Estimated by a model fitted to DFT

surrogate r2SCAN+rVV10 predicts that the Ca (111)/B-terminated ReB₂ (0001) interface (remark: this method has passed no lab check, and failed one on pairs that react) has a work of separation of 2.74 J/m².

surrogate r2SCAN+rVV10 predicts that CaP (101̄0)/ZnAl₂O₄ (100) has a work of separation of 1.89 J/m².

surrogate r2SCAN+rVV10 predicts that TiAl₃ (112)/rhombohedral Ga₂O₃ (011̄2) (remark: this method failed a lab check: work of separation) has a work of separation of 2.23 J/m².

surrogate r2SCAN+rVV10 gives YPd₃ (111)/Hf₂Te (100) a work of separation of 2.36 J/m².

surrogate r2SCAN+rVV10 gives Ti₂AlN (0001)/TiIr₃ (111) a work of separation of 5.92 J/m².

surrogate r2SCAN+rVV10 predicts that Co₂MnGa (110)/Sb₂Se₃ (101) (remark: this method failed a lab check: work of separation) has a work of separation of 1.77 J/m².

surrogate r2SCAN+rVV10 predicts that the Cu (001)/Ti-terminated Ti₂AlN (0001) interface (remark: this method has passed no lab check, and failed one on pairs that react) has a work of separation of 4.64 J/m².

surrogate r2SCAN+rVV10 gives Sn (101)/Ba₂ZnN₂ (110) (remark: this method failed a lab check: work of separation) a work of separation of 1.01 J/m².